# Properties predicted by machine learning (not calculations)

CuBe2BS4 (space group Pmn21), interstitial S | an ML model of the study of a defect (r2SCAN, against HSE06's band edges) (remark: further charges may be stable) | defect's formation energy in mid-gap, under the growth that favours it 4.0 eV
Ca3Sb4Y2 (space group P41, no. 76), Y vacancy defect, growth conditions giving the lowest defect formation energy | ML-r2SCAN with HSE06 band edges (remark: further charges may be stable) | formation energy with Fermi level in mid gap 1.5 eV
Ge4Mn21Po13 (space group F222, no. 22), Fe on the Mn site | an ML model of the study of a defect (r2SCAN, against HSE06's band edges) (remark: further charges may be stable) | defect's formation energy in mid-gap, under the growth that favours it 0.7 eV
copper aluminum disulfide (space group I-42d, no. 122), F on the S site, growth conditions giving the lowest defect formation energy | ML-r2SCAN with HSE06 band edges (remark: further charges may be stable) | formation energy with Fermi level in mid gap 2.1 eV